Machine-learned estimates follow: all values approximate what the named method would give, and none is a calculation or measurement. Some random noise has been added.

The interfacial work of separation (both surfaces relaxed, impurity retained by the one that binds it more strongly) for the Al(111)-on-C49-type TiSi2(010) interface carrying 10.4 atoms/nm² of Si (remark: not checked against measurements), according to ML-predicted r2SCAN, is 1.46 J/m².
Our ML-predicted r2SCAN estimate of the bulk-to-interface segregation energy for the Pt interstitial at the buried interface of CaGe-covered Si(110) (remark: an idealized interface) is -2.6 eV.
For the binding energy (neutral pair relative to its separate neutral parts, positive if bound) of Ta on the Si sublattice with a single Ba atom replacing Ge as its nearest neighbour in SiGe, ML-predicted HSE06 yields 3.2 eV.
What does ML-predicted HSE06 give for the neutral-pair binding energy of a substitutional F atom adjacent to an extra Cu atom between lattice sites in silicon? about 2.36 eV.
Using ML-predicted r2SCAN+rVV10, we find that the relaxed work of separation (cost per unit area of detaching the film, with the impurity on the more favourable face) for the Al(001)-on-LaScO3(100) (orthorhombic perovskite structure) interface carrying Cl at an areal density of 7.7 nm^-2 (remark: this method failed a lab check: a work of adhesion's change between two substrates) is about 1.5 J/m².
For the nearest-neighbour configuration of W substituting for Hf and Pt on the Hf sublattice in hafnon, HfSiO4, the ML-predicted HSE06 pairing energy (isolated neutral defects minus neutral pair, positive if bound) is 1.76 eV.
Within the ML-predicted HSE06 approximation, the attachment energy (one extra neutral interstitial joining a neutral cluster, positive if bound) for the Ta interstitial attached to the Ga2V complex in Ge takes the value about 2.77 eV.
Result for Mn on a host lattice site and Ni substituting for C in adjacent positions in the C lattice, ML-predicted HSE06 level, binding energy (neutral pair relative to its separate neutral parts, positive if bound): about 0.0 eV.
The neutral-pair binding energy for W occupying one Ga site with one Ta atom in place of a host Ga atom as its nearest neighbour in zinc-blende GaSb, according to ML-predicted HSE06, is 0.5 eV.
Result for a single Mn interstitial where amorphous Zn0.7Zr0.3O1.3 meets Si(001) (remark: an idealized interface; a learned potential made the glass), ML-predicted r2SCAN level, segregation energy per atom (most stable interface position minus a position inside the semiconductor): -0.02 eV.
For a system consisting of the B-on-Ge substitution at the junction of Y5Si3 (Mn5Si3 type) and Ge(001) (remark: an idealized interface), the ML-predicted r2SCAN best-site segregation energy is -0.4 eV.
We consider a single Li interstitial at the Si(111) face beneath a layer of Y5Ge3 (remark: an idealized interface), for which the ML-predicted r2SCAN segregation energy per atom (most stable interface position minus a position inside the semiconductor) is -0.4 eV.
For the relaxed film-substrate work of separation for the interface between Ag(111) and baddeleyite-type HfO2(111) containing 8.2 atoms of Cl per square nanometre (remark: this method failed a lab check: a work of adhesion's change between two substrates), the ML-predicted r2SCAN+rVV10 value is 0.5 J/m².
Our ML-predicted r2SCAN+rVV10 estimate of the relaxed film-substrate work of separation for the Cr(110)/LaScO3(100) (orthorhombic perovskite structure) stack with F at 6.6 atoms per nm² between the layers (remark: this method failed a lab check: a work of adhesion's change between two substrates) is 1.8 J/m2.
In the ML-predicted HSE06 description of the Cu_Zr substitutional defect immediately neighbouring P occupying one O site in Hf0.5Zr0.5O2 in hafnia's polar orthorhombic form, with Hf and Zr in alternate (001) planes (remark: all defects neutral), the defect-pair binding energy is 4.0 eV.
At the ML-predicted HSE06 level, the binding energy (drop in energy from two distant neutral defects to one neutral pair) for SiGe, ordered as zinc blende (the real alloy is random) with Cd occupying one Ge site sitting right next to one Sc atom in an interstitial position is about 2.4 eV.
